Machine-learning estimates, not calculations

ML-estimated HSE06 predicts that one Y atom in place of a host Hf atom directly beside one Li atom in an interstitial position in m-HfO2 (remark: shallow levels aren't counted) has a ε(-1/-2) referenced to the valence band edge of 5.6 eV.